Surrogate-model predictions

{"compound": "Cmcm KCuO2(010) on R3m MoS2(0001)", "method": "ML-r2SCAN+rVV10", "work of separation [J/m²]": 0.22}
{"compound": "Sn(100) deposited on Sr(10-10)", "method": "ML-r2SCAN+rVV10", "work of separation [J/m²]": 1.58}
{"compound": "BaZrO3(100) deposited on NaRhO2(10-14)", "method": "ML-r2SCAN+rVV10", "work of separation [J/m²]": 2.34}
{"compound": "Fm-3m TiC(100) on Fm-3m Rb2Se(111)", "method": "ML-r2SCAN+rVV10", "remark": "this method failed a lab check: work of separation", "work of separation [J/m²]": 0.24}
{"compound": "Os(0001)/Ta-terminated Ta2N(10−11) interface", "method": "ML-r2SCAN+rVV10", "remark": "this method has passed no lab check, and failed one on pairs that react", "work of separation [J/m²]": 5.55}
{"compound": "IrSi(101) deposited on NbRu(110)", "method": "ML-r2SCAN+rVV10", "work of separation [J/m²]": 4.94}
{"compound": "Cmcm LaRh(010) on Pm-3m ScAl3(110)", "method": "ML-r2SCAN+rVV10", "work of separation [J/m²]": 2.29}
{"compound": "KNdS2(10-14) deposited on SiSe2(010)", "method": "ML-r2SCAN+rVV10", "work of separation [J/m²]": 0.27}
{"compound": "Pnnm RuP2(010) on P4/nmm PbClF(001)", "method": "ML-r2SCAN+rVV10", "work of separation [J/m²]": 0.28}
{"compound": "HfW2(100) deposited on TiSi(110)", "method": "ML-r2SCAN+rVV10", "work of separation [J/m²]": 4.33}
{"compound": "InTe(111) deposited on TaTe2(20-1)", "method": "ML-r2SCAN+rVV10", "work of separation [J/m²]": 0.5}
{"compound": "TbHg(100) deposited on ZnSiO3(110)", "method": "ML-r2SCAN+rVV10", "remark": "this method failed a lab check: work of separation", "work of separation [J/m²]": 2.42}
{"compound": "Sr(111)/corundum-type Al2O3(11−20) interface", "method": "ML-r2SCAN+rVV10", "remark": "this method failed a lab check: a work of adhesion's change between two substrates", "work of separation [J/m²]": 1.25}
{"compound": "BiSe2(100) deposited on ThOSe(001)", "method": "ML-r2SCAN+rVV10", "work of separation [J/m²]": 0.55}
{"compound": "FePt(101) deposited on SiTe2(01-11)", "method": "ML-r2SCAN+rVV10", "work of separation [J/m²]": 1.96}
{"compound": "P-6m2 WC(10-10) on Pm-3m SrTl(111)", "method": "ML-r2SCAN+rVV10", "work of separation [J/m²]": 2.02}
{"compound": "P63/mmc Dy(0001) on P63/mmc Os(0001)", "method": "ML-r2SCAN+rVV10", "work of separation [J/m²]": 4.23}
{"compound": "NaHF2(01-12) deposited on Rb2HgO2(001)", "method": "ML-r2SCAN+rVV10", "work of separation [J/m²]": 0.19}
{"compound": "Ga(100) deposited on Bi2O2Se(101)", "method": "ML-r2SCAN+rVV10", "remark": "this method failed a lab check: work of separation", "work of separation [J/m²]": 0.71}
{"compound": "NbB(010) deposited on CdTe(100)", "method": "ML-r2SCAN+rVV10", "remark": "this method failed a lab check: work of separation", "work of separation [J/m²]": 2.16}
{"compound": "V3B2(110) deposited on Hf(10-11)", "method": "ML-r2SCAN+rVV10", "work of separation [J/m²]": 4.95}
{"compound": "PrCd(110) deposited on YPtSb(110)", "method": "ML-r2SCAN+rVV10", "remark": "this method failed a lab check: work of separation", "work of separation [J/m²]": 1.95}
{"compound": "LaRh2(110) deposited on Ti(10-11)", "method": "ML-r2SCAN+rVV10", "work of separation [J/m²]": 4.51}
{"compound": "Ti(0001) deposited on CaCl2(110)", "method": "ML-r2SCAN+rVV10", "remark": "this method failed a lab check: work of separation", "work of separation [J/m²]": 0.84}
{"compound": "NiGe(001) deposited on ScSe(100)", "method": "ML-r2SCAN+rVV10", "work of separation [J/m²]": 1.5}
{"compound": "R-3c LaCuO3(11-20) on F-43m CuBr(110)", "method": "ML-r2SCAN+rVV10", "remark": "this method failed a lab check: work of separation", "work of separation [J/m²]": 0.94}
{"compound": "hexagonal NbN(10-10) deposited on TiO2(110) [P4_2/mnm]", "method": "ML-r2SCAN+rVV10", "remark": "this method failed a lab check: work of separation", "work of separation [J/m²]": 0.83}
{"compound": "CoAl(110)/LaGaO3(010) interface", "method": "ML-r2SCAN+rVV10", "remark": "this method failed a lab check: a work of adhesion's change between two substrates", "work of separation [J/m²]": 2.34}
{"compound": "LuRh2(100) deposited on Hf3Ge(100)", "method": "ML-r2SCAN+rVV10", "work of separation [J/m²]": 4.72}
{"compound": "I4/mmm HfH2(101) on Pmc21 AlInN2(010) [wurtzite (10-10)]", "method": "ML-r2SCAN+rVV10", "remark": "this method failed a lab check: work of separation", "work of separation [J/m²]": 2.73}
{"compound": "Ta2N(11-2-1) deposited on Hf3Si2(100)", "method": "ML-r2SCAN+rVV10", "work of separation [J/m²]": 3.53}
{"compound": "P-31m Ta2N(10-10) on Pnma Sr2Ge(100)", "method": "ML-r2SCAN+rVV10", "remark": "this method failed a lab check: work of separation", "work of separation [J/m²]": 1.74}